Calculated results with some random noise added

approximate HSE06 run on monoclinic HfO2, Si on Hf's site next to interstitial Li (remark: some electrons of Si_Hf(-2) may be the host's own) finished: complex binding energy for total charge -1 = 1.87 eV